Machine-learning estimates for materials that may not exist

crystal	theory	remark	electron barrier [eV]
IrTe2–SiGe (110) interface	ML-r2SCAN with HSE06 band edges	this method failed a lab check	0.76
RhPb2–ZnO (10-10) interface	ML-r2SCAN with HSE06 band edges	this method failed a lab check	0.02
NbAu2 on GaSb(001)	ML-r2SCAN with HSE06 band edges	this method failed a lab check	0.41
Hf2Ga3–AlSb (001) interface	ML-r2SCAN with HSE06 band edges	this method failed a lab check	0.97
Pd3B–CdS (0001) interface	ML-r2SCAN with HSE06 band edges	this method failed a lab check	0.43
InP3–InGaP2 (001) interface	ML-r2SCAN with HSE06 band edges	this method failed a lab check	0.86
Ta3Sb on BAs(001)	ML-r2SCAN with HSE06 band edges	this method failed a lab check	1.20
Ni2Ga3–diamond (001) interface	ML-r2SCAN with HSE06 band edges	this method failed a lab check	4.62
Ti2Pd3–Ge (001) interface	ML-r2SCAN with HSE06 band edges	this method failed a lab check	0.54
ScIn3–CdSe (0001) interface	ML-r2SCAN with HSE06 band edges	this method failed a lab check	-0.49
Co2Si–O-terminated diamond (110) interface	ML-r2SCAN with HSE06 band edges	this method failed a lab check	3.60
ScB12–H-terminated diamond (110) interface	ML-r2SCAN with HSE06 band edges	this method failed a lab check	4.91
Ti3Au2–O-terminated diamond (001) interface	ML-r2SCAN with HSE06 band edges	this method failed a lab check	2.93
ErGa2–AlGaN2 (10-10) interface	ML-r2SCAN with HSE06 band edges	this method failed a lab check; 4f levels left out	1.64
NiB–BAs (001) interface	ML-r2SCAN with HSE06 band edges	this method failed a lab check	1.33
RhBi2–GaN (10-10) interface	ML-r2SCAN with HSE06 band edges	this method failed a lab check	1.33